Estimates, from a fitted model

For each compound: ML-estimated static dielectric constant; ML-estimated thermal conductivity λ [W/(m K)]; ML-estimated compression modulus [GPa]; ML-estimated Debye temperature [kelvin]
EuZnNbO₆ = 19, 2.9, 140, 380
CrCuFeS₄ (No. 227) = 15, 2.2, 90, 340
MgO₈Sb₂Zr = 15, 12, 180, 570
SrAl12O19 = 11, 7.7, 210, 860
HgGe₂Mn₂O₇ = 12, 2.5, 120, 350
Sr1.8Ca0.2TiO4 = 48, 2.3, 130, 510
BaSiPdO₅ = 10, 3.2, 90, 360
MgNiO₂ = 10, 22, 170, 730
Dy(BO₂)₃ = 9, 5.5, 160, 620
Pb0.97Sn0.03Br2 = 35, 0.45, 23, 110
Sr₄SbAu₃O₁₀ = 13, 1.3, 100, 300
GdCd₃P₃ (No. 194) = 20, 2.8, 64, 260
SmBSb₂Se₂.₄O₅.₆ = 14, 1.7, 44, 250
Dy2CaGa2O7 = 15, 2.9, 150, 450
As₀.₅N₀.₅ = 13, 19, 50, 350
CuHPb₁₀S₄I₁₃ = 26, 0.33, 18, 110